These calculated values have been blurred a little, so none is exact

Compound; Symmetry; Case; Functional; Remark; Result
o-HfO2; Pca21; Y atom occupying a Hf site; approximate HSE06; -; transition level above valence band (0/-1) 0.39 eV
4H-SiC; -; substitutional silicon on the carbon sublattice paired with substitutional titanium on the silicon sublattice; approximate HSE06; -; +3/+1 level relative to the VBM 0.04 eV
α-quartz SiO2; -; N substituting for O beside B replacing a Si atom; approximate HSE06; -; energy of the +1/0 transition above the valence band top 2.24 eV
corundum (Al2O3); -; complex of F at an O site and F on the O site; approximate HSE06; -; binding energy (positive if they attract) (F_O(+1) + F_O(+1) → F_O–F_O(+2)) -0.03 eV
monoclinic ZrO2; -; nearest-neighbor pair of Si in place of one Zr atom and substitutional Al on the Zr sublattice; approximate HSE06; the host may rearrange around Al_Zr–Si_Zr(+1); (+1/0) level measured from the valence band maximum 0.54 eV
h-BN; -; one C atom in place of a host N atom in the first coordination shell of a single Si atom replacing B; approximate HSE06; C_N–Si_B(-2) may not be converged; ε(0/-2) above the valence band maximum 4.13 eV
cubic Sc2O3; Ia-3; vacancy on the O sublattice paired with N occupying one O site at nearest-neighbour distance; approximate HSE06; -; binding energy associated with N_O(-1) + v_O(+1) → N_O–v_O(0) 0.62 eV
MgO; -; Au(i), q = +1, rock-salt; approximate HSE06; -; migration energy (in all three dimensions) 0.58 eV
silicon; -; substitutional As on the Si site with the O_i defect as its nearest neighbour; approximate HSE06; -; binding energy at E_F = the valence band's top 0.15 eV
InGaZnO4; P2/m; Li occupying one Zn site next to the Hf_In substitutional defect, an ordered alloy; approximate HSE06; -; binding energy for E_F pinned at mid-gap 0.69 eV
HfZrO4; Pc; nearest-neighbor pair of Ti substituting for Hf and a N atom occupying an O site, an ordered alloy; approximate HSE06; -; neutral binding energy 0.44 eV
La2O3; P-3m1; interstitially diffusing W [+2], hexagonal; approximate HSE06; -; kinetic barrier to long-range diffusion (within the (0 0 1) plane) 2.38 eV